According to ML-r2SCAN meta-GGA, BaPd2In3 in C2/m, monoclinic has a −ε′/ε″ (633 nm) of 0.86.
At the ML-r2SCAN+rVV10 level, BiAuPo in P4/mmm shows a −ε′/ε″ (633 nm) of 0.88.